Machine-learning estimates for materials that may not exist (not first-principles results)

We ran ML-r²SCAN on Er5Pd2Sb2Te2 in Imm2 and found that its shear modulus is 34.6 GPa. We ran ML-r²SCAN on Ca2PPt2 in C2/c and found that its shear modulus is 38.4 GPa.